Machine-learning estimates, not calculations

Within ML-HSE06, Ba on Hf's site next to Sr on Hf's site in monoclinic HfO2 (P21/c) is found to have a binding energy (positive if they attract) (Fermi level at the host's own trapped hole's level) of 0.34 eV.

A pair made of an Al-for-Si substitution and a Pd-for-C substitution (Al_Si–Pd_C) in 4H-SiC was studied in ML-estimated HSE06, where its binding energy (positive if they attract) (Fermi level at the valence band's top) equals 1.91 eV.